# Values estimated by a neural network for materials that may not exist

| crystal | space group | method | estimated bandgap [eV] |
|---|---|---|---|
| Sn3Cu8Ga10Zn8Y5 | Cm | ML-r2SCAN | 0.00 |
| Na2MnHfS4 | P2/m | ML-r2SCAN | 0.62 |